Predictions of a model fitted to DFT for possibly hypothetical materials (not simulated directly).

[ML-r²SCAN] a-SiO2/(Yb,Zr)O_x/a-HfO2 (interlayer with Yb:Zr = 50:50 and 3.6×10¹⁴ cations cm⁻²) (remark: a learned potential made the glass; this method failed a lab check; the HfO2 is largely crystalline): threshold shift = -0.148 V